formula  symmetry  functional  result
tetragonal O8 Th1 V2 Zn1  I$\bar{4}$m2, No. 119  ML-r2SCAN shifted to the HSE06 gap  Abbe number 25
monoclinic B1 Ga7 N8  Cm, No. 8  ML-r2SCAN  gap slope with pressure 32 meV/GPa
orthorhombic As1 Bi8 Cu3  Pmmm, No. 47  ML-r2SCAN+rVV10  vibrational free energy (1000 K) -575 meV/atom
tetragonal Li1 O1 Te1 Y1  P4/nmm, No. 129  ML-r2SCAN  vibrational free energy (600 K) -113 meV/atom
Ba$_{2}$ZrO$_{4}$(110) [I4/mmm] on a Bi$_{2}$Se$_{3}$(0001) [R$\bar{3}$m] substrate  -  ML-r2SCAN+rVV10 with HSE06 band edges  conduction offset (film less substrate) 3.6 eV
tetragonal Hf1 La2 Mn2  P4/mbm, No. 127  ML-r2SCAN  resistivity times mean free path along best axis 19 ×10⁻¹⁶ Ω m²
ZnV$_{2}$O$_{6}$(201) [C2/m] deposited on BaZrO$_{3}$(100) [Pm$\bar{3}$m]  -  ML-r2SCAN+rVV10  shortest distance across 1.9 Å
orthorhombic Ge2 Pd4 Th1  Cmmm, No. 65  ML-r2SCAN  lowest plasmon 13 eV